To the reader: each result here is what a machine-learned model estimates the named functional would give, not a calculation or measurement. Some random noise has been added.

Property: total binding energy; system: a vacant site bordered by one As and three Se in substitutional positions in silicon (remark: all defects neutral); surrogate HSE06 value: about 9.9 eV.
We report the surrogate HSE06 neutral-pair binding energy for a pair of adjacent defects in SiGe, ordered as zinc blende (the real alloy is random) comprising a single Cu atom replacing Si and a single Mn atom replacing Si as 0.43 eV.
Surrogate HSE06 | Ge containing the Ta_i defect attached to a vacancy with three Zn on neighbouring lattice sites | interstitial binding energy (relative to the existing neutral cluster and a distant neutral interstitial, positive if bound) | about 2.13 eV
This section concerns substitutional Cd on the Si site immediately neighbouring the Al interstitial in SiGe, whose pair binding strength (energy by which the neutral pair lies below its separate neutral constituents) in surrogate HSE06 is 1.90 eV.
Evaluating the incremental interstitial binding energy for the O interstitial added to the Zn4V cluster in Si (Fd-3m) (remark: all defects neutral) with surrogate HSE06 gives 1.4 eV.
Using surrogate HSE06, we find that the pair stabilization energy (energy saved by combining two neutral defects into a neutral complex) for one N atom in place of a host Ge atom and Au on the Si sublattice side by side in SiGe is 1.8 eV.
